formula; symmetry; functional; elastic stiffness C11 [GPa]
Pd5Sb2Te2; C2/m, #12; ML-DFT (r2SCAN); 120
Y4Ag3Hg3Bi4Pd16; C2/m, #12; ML-DFT (r2SCAN); 150
Hg2Si2O7; Fd-3m; ML-DFT (r2SCAN); 345
Sr3Al2Ni3; P2/m, #10; ML-DFT (r2SCAN); 63
Cs4Ge3S8; C2/c, #15; ML-DFT (r2SCAN); 26
In5Ge3; P-3; ML-DFT (r2SCAN); 71
Sc3Bi2Sb; Immm, #71; ML-r2SCAN+rVV10; 129
Ag4PdBi2; I4/mcm, #140; ML-DFT (r2SCAN); 108
SrTa2O3(AsO4)2; R-3m, #166; ML-DFT (r2SCAN); 196
LaCaNi2Cu2; P-3m1, #164; ML-DFT (r2SCAN); 129
HgCrGeO6; I4mm, #107; ML-r2SCAN+U; 263
Bi2Pt3GeSi4; P-421m; ML-DFT (r2SCAN); 192
Sc15Mn8Al4; R3m; ML-DFT (r2SCAN); 131
SrScS2; R-3m, #166; ML-DFT (r2SCAN); 134
La6Cu2Al; Immm, #71; ML-DFT (r2SCAN); 55
HgCdTe2; P-4m2, #115; ML-r2SCAN+rVV10; 64
La2H4S; R-3m, #166; ML-r2SCAN+rVV10 and r2SCAN; 143
CaMg3Zn; Cmmm, #65; ML-DFT (r2SCAN); 54
La3Pd7P2; P4/nmm, #129; ML-DFT (r2SCAN); 166
BaSrMg6Ga3Sn2; P2; ML-DFT (r2SCAN); 82
BaLa2Au2Sn2; Immm, #71; ML-DFT (r2SCAN); 92
C12H12Cl2CdN2O2; P-1, #2; ML-r2SCAN+rVV10; 31
Zr9Zn10Ir3Au2; Immm, #71; ML-DFT (r2SCAN); 204
Al5Au4Ge; P4/mmm, #123; ML-DFT (r2SCAN); 135